LuFe4B (space group P6/mmm) / ML-PBEsol / electron-phonon resistivity at 300 K: 29.2 micro-ohm cm
Sn7ZnMg2Cs7P9 (space group P-1), interchange of one Sn atom and one Cs atom, charge: 0 / ML-r2SCAN / E_f (close antisite pair): 1.41 eV
Mn3Fe2RhO10 (space group Cmcm) / ML-r2SCAN+U / predicted electronic band gap: 0.11 eV
Mo3Si/AlGaN2(000-1) / ML-r2SCAN / interfacial energy per unit area (γ_int): 1.69 J/m^2